Learned estimates of DFT results for possibly hypothetical materials.

| crystal | theory | mass density [g/cm^3] |
|---|---|---|
| a-Si₀.₇₈Ti₀.₂₂O₁.₄₇₉N₀.₃₄₇ | an ML model of a learned potential | 2.6 |
| a-(SiO₂)₀.₆₅₄(La₂O₃)₀.₃₀₇(TiO₂)₀.₀₃₉ | an ML model of a learned potential | 4.4 |
| amorphous Si45Al38Y17 oxynitride with 20% N | an ML model of a learned potential | 3.2 |
| a-Ge₁₃Si₂₅Te₁₂Se₅₀ (at.%) | an ML model of a learned potential | 3.6 |
| a-Si₀.₉₄Y₀.₀₆O₁.₇₉₈N₀.₁₁₅ | an ML model of a learned potential | 2.4 |
| a-(MgO)₀.₄₆₇(TeO₂)₀.₄₂₂(Ta₂O₅)₀.₁₁₁ | an ML model of a learned potential | 5.0 |
| a-Si₀.₅₁Mg₀.₄₉O₁.₃₅₇N₀.₁₀₂ | an ML model of a learned potential | 2.7 |
| amorphous Al65Ta24As6Ti5 oxide | an ML model of a learned potential | 4.5 |
| a-(SiO₂)₀.₈₃₇(Al₂O₃)₀.₁₄(La₂O₃)₀.₀₂₃ | an ML model of a learned potential | 2.5 |
| a-Al₅As₉Sb₄₁Se₄₅ (at.%) | an ML model of a learned potential | 5.2 |
| amorphous Sb31Se69 | an ML model of a learned potential | 5.1 |
| a-Ge₁₃Sb₂₉Te₅₈ (at.%) | an ML model of a learned potential | 5.9 |
| a-Y₀.₅₂Si₀.₄₈O₀.₉₀₇N₀.₅₅₆ | an ML model of a learned potential | 4.2 |
| a-Ta₁₀As₁₃Sb₂₂Te₄₃S₁₂ (at.%) | an ML model of a learned potential | 5.5 |
| a-Si₀.₃₆Al₀.₃₄Sc₀.₂₃Mg₀.₀₇O₀.₈₅₇N₀.₅₂₅ | an ML model of a learned potential | 3.1 |
| a-Si₆S₉₄ (at.%) | an ML model of a learned potential | 1.9 |